These calculated values have been blurred a little, so none is exact.

According to approximate HSE06, the highest TS energy among impurity hops for diffusion of the P$_{Si}$-V$_{Si}$ complex in SiC (#216, 3C, net charge 0, unpaired electrons: 1) equals about 5.19 eV.
Approximate HSE06 predicts the highest TS energy among impurity hops for Ga migration by the vacancy mechanism in ZnO (P63mc, wurtzite, on Zn's site, paired with a vacancy of Zn, charge -1) to be about 1.1 eV.
Modelling diffusion of the Ag$_{Ni}$-V$_{Ni}$ complex in NiSi$_2$ (#225, fluorite-type) (remark: In r2SCAN the search met a form with two or more host atoms on other elements' sites, 3.2 eV under the path's top) with approximate r2SCAN, one finds that the highest TS energy among impurity hops is 3.57 eV.
System: Si migration by the vacancy mechanism in ZnSe (F-43m, zinc-blende, on Zn's site, paired with a vacancy of Zn, charge 0); functional: approximate HSE06; highest TS energy among impurity hops: 2.60 eV.
Our approximate HSE06 estimate of the highest TS energy among impurity hops for diffusion of the Sn$_{Zn}$-V$_{Zn}$ complex in ZnTe (#216, zinc-blende, net charge 0) is 1.2 eV.
